Formula & Functional & Remark & Formation energy [eV/atom] \\
\hline
amorphous Si49La38Al7Y6 oxide & ML-r²SCAN & a learned potential made the glass & -3.34 \\